Calculated results with some random noise added

{"compound": "hexagonal La2O3", "space_group": "P-3m1", "system": "nearest-neighbor pair of a lanthanum vacancy and substitutional strontium on the lanthanum sublattice", "method": "approximate HSE06", "remark": "the host may rearrange around Sr_La–v_La(0); the host may rearrange around v_La(0)", "binding energy in the neutral charge state [eV]": 1.07}
{"compound": "wurtzite GaN", "system": "Si substituting for Ga paired with a vacancy on the N sublattice at nearest-neighbour distance", "method": "approximate HSE06", "remark": "Si_Ga–v_N(+4) may not be converged", "binding energy (positive if they attract) (Si_Ga(+1) + v_N(+3) → Si_Ga–v_N(+4)) [eV]": -1.74}
{"compound": "monoclinic HfO2", "system": "N_O-Ta_Hf complex", "method": "approximate HSE06", "binding energy (positive if they attract) (N_O(-1) + Ta_Hf(0) → N_O–Ta_Hf(-1)) [eV]": 0.42}
{"compound": "θ-Al2O3", "system": "Hf on Al's site next to N on O's site", "method": "approximate HSE06", "binding energy (attraction positive) for Hf_Al(+1) + N_O(-1) → Hf_Al–N_O(0) [eV]": 0.83}
{"compound": "wurtzite AlN", "space_group": "P63mc", "system": "Ge on the Al site next to interstitial H", "method": "approximate HSE06", "binding energy (positive if they attract) (Ge_Al(-1) + H_i(-1) → Ge_Al–H_i(-2)) [eV]": -0.46}
{"compound": "monoclinic ZrO2", "space_group": "P21/c", "system": "Ga on Zr's site next to Nb on Zr's site", "method": "approximate HSE06", "energy released by the reaction Ga_Zr(-1) + Nb_Zr(-1) → Ga_Zr–Nb_Zr(-2) [eV]": -0.26}
{"compound": "cubic BN", "system": "complex of Si on the B site and a V_N vacancy", "method": "approximate HSE06", "remark": "v_N can rearrange into a lower defect", "binding energy, neutral complex from neutral partners [eV]": 5.04}
{"compound": "germanium", "system": "O_i interstitial beside a N_Ge substitution", "method": "approximate HSE06", "binding energy of the pair in charge state -1 [eV]": 0.63}
{"compound": "zinc-blende InP", "system": "vacancy on the P sublattice as a nearest neighbour of Mg occupying one In site", "method": "approximate HSE06", "binding energy (positive if they attract) (between neutral defects) [eV]": 1.77}
{"compound": "C-type Y2O3", "system": "vacant O site as a nearest neighbour of one H atom in an interstitial position", "method": "approximate HSE06", "remark": "the atom fills the vacancy", "association energy for v_O(+2) + H_i(-1) → v_O–H_i(+1) [eV]": 2.67}
{"compound": "Hf0.5Zr0.5O2 in hafnia's polar orthorhombic form, with Hf and Zr in alternate (001) planes", "system": "complex of a C_O substitution and fluorine replacing an oxygen atom", "method": "approximate HSE06", "complex binding energy, C_O(-2) + F_O(-1) → C_O–F_O(-3) [eV]": -0.21}
{"compound": "InGaZnO4", "space_group": "P2/m", "system": "Al on Ga's site next to N on O's site, an ordered alloy", "method": "approximate HSE06", "remark": "Al_Ga–N_O(+4) has rearranged away from the named sites; Al_Ga–N_O(+4) may not be converged; N_O(+4) may not be converged", "binding energy (positive if they attract) (Al_Ga(0) + N_O(+4) → Al_Ga–N_O(+4)) [eV]": 0.24}
{"compound": "β-Ga2O3", "system": "C_O-H_i pair", "method": "approximate HSE06", "remark": "the host may rearrange around C_O(+2)", "energy lowering upon pairing, C_O(+2) + H_i(+1) → C_O–H_i(+3) [eV]": 0.69}
{"compound": "zinc-blende GaP", "space_group": "F-43m", "system": "nearest-neighbor pair of a Ga vacancy and O substituting for P", "method": "approximate HSE06", "remark": "v_Ga can rearrange into a lower defect", "energy lowering upon pairing, O_P(+1) + v_Ga(-1) → O_P–v_Ga(0) [eV]": 1.44}
{"compound": "4H-SiC", "system": "one O atom in an interstitial position next to substitutional C on the Si site", "method": "approximate HSE06", "remark": "C_Si–O_i(+1) can rearrange into a lower defect; C_Si–O_i can rearrange into a lower defect", "binding energy (attraction positive) for C_Si(0) + O_i(+1) → C_Si–O_i(+1) [eV]": 1.65}
{"compound": "rutile SnO2", "system": "In on Sn's site next to Nb on Sn's site", "method": "approximate HSE06", "pair binding energy at total charge 0 [eV]": 0.75}
{"compound": "zinc-blende CdTe", "space_group": "F-43m", "system": "first-neighbour pair formed by Cl occupying one Te site and substitutional In on the Cd site", "method": "approximate HSE06", "Fermi-level-dependent binding energy at the valence band's top [eV]": -0.54}
{"compound": "bixbyite Sc2O3", "system": "N_O substitutional defect directly beside one Si atom in place of a host Sc atom", "method": "approximate HSE06", "stabilization energy of the pair in N_O(0) + Si_Sc(+1) → N_O–Si_Sc(+1) [eV]": 0.57}
{"compound": "cubic diamond (C)", "system": "Sn on C's site next to Sn on C's site", "method": "approximate HSE06", "remark": "Sn_C–Sn_C(0) may not be converged", "neutral-state association energy [eV]": -4.16}
{"compound": "rutile TiO2", "system": "nearest-neighbour pair of the O monovacancy and an interstitial H atom", "method": "approximate HSE06", "remark": "sensitive to the host's soft mode; v_O–H_i(+3) may not be converged", "pair binding energy at total charge +3 [eV]": -0.15}
{"compound": "hexagonal GeO2", "system": "N on O's site next to a vacancy of O", "method": "approximate HSE06", "remark": "N_O–v_O(+1) has rearranged away from the named sites", "pair binding energy at total charge +1 [eV]": 2.69}
{"compound": "alpha-quartz SiO2", "space_group": "P3221", "system": "Sn occupying one Si site with S at a site normally held by O as its nearest neighbour", "method": "approximate HSE06", "remark": "S_O–Sn_Si(+3) may not be converged; S_O(+2) may not be converged; the host may rearrange around S_O(+2)", "binding energy of the complex formed via S_O(+2) + Sn_Si(0) + h⁺ → S_O–Sn_Si(+3) [eV]": 2.9}
{"compound": "silicon", "system": "nearest-neighbor pair of a Ni atom at an interstitial site and In replacing a Si atom", "method": "approximate HSE06", "binding energy (positive if they attract) (In_Si(-1) + Ni_i(0) → In_Si–Ni_i(-1)) [eV]": -0.09}
{"compound": "wurtzite ZnO", "system": "S on O's site next to a vacancy of Zn", "method": "approximate HSE06", "remark": "S_O–v_Zn can rearrange into a lower defect", "binding energy of the +1 complex [eV]": 3.01}